PtZn4In3Ba2 (space group Pn-3m, #224) by ML-r2SCAN meta-GGA → transverse acoustic velocity 1.61 km/s
ordered Y5In0.25Ga0.75S4 (space group P4/mmm, #123) by ML-r2SCAN meta-GGA → elastic stiffness constant C44 46.0 GPa
C20H40O4P2 (space group P-1, #2) by ML-r2SCAN with spin–orbit coupling → spin-splitting strength α in the conduction band 0.0000 eV Å
Al2V3C (space group P4132, #213) by ML-r2SCAN meta-GGA → K/G 1.53
Ru2NiCaO6 (space group P-1, #2), for T = 300 K by ML-r2SCAN+U → v_median of heat-carrying phonons 3.23 km/s
Ti6Na2O13 (space group C2/m, #12) by ML-r2SCAN meta-GGA → electronic polarizability α_e 32.5 Å³ per formula unit
ordered Hf0.5Zr0.5Ti2Sc2TaN8 (space group Amm2, #38) by ML-r2SCAN meta-GGA → Poisson's ratio σ 0.255
VTiS6 (space group Pm, #6) by ML-r2SCAN+rVV10 → vibrational free energy at 1000 K -288 meV per atom